- lithium platinum tantalum selenide (Li₁₈PtTa₁₇Se₃₆) (space group P3m1): ML-HSE06 predicted bandgap 0.08 eV
- ordered K₂HfMg₀.₅Zn₀.₅S₄ (space group P2/m): ML-HSE06+D3 predicted bandgap 2.21 eV
- calcium magnesium bromide (Ca₃MgBr₈) (space group R3̄m): ML-HSE06 predicted bandgap 5.36 eV
- C₁₄H₉Br₃B₂ (space group P6₃/m): ML-HSE06 predicted bandgap 3.76 eV